## CaH2 (space group Fm-3m, #225)
ML-r²SCAN results
predicted volume deformation potential of the band gap aV: 0.30 eV